Estimates, from a fitted model

Columns: ML-estimated band gap [electron volts]; ML-estimated volume per atom V₀ [Å³]; ML-estimated hardness [GPa]; ML-estimated high-frequency dielectric constant
AlTe3ZnAg = 2.04 29.2 1.78 7.3
Sb0.26Bi0.74SeCl = 1.59 27.3 0.84 8.6
LaBe3P3 = 0.45 15.98 6.4 11.5
Co(KO)2 = 2.34 19.37 2.00 2.94
Cs3Bi1.6Au0.4Br9 (P321) = 2.03 37.7 0.63 4.12
Al0.1Ga1.9O3 = 5.06 10.43 13.6 3.54
RbOsO3 = 0.19 14.49 6.2 10.1
Li5SbS3Se2 = 2.31 20.5 1.62 4.86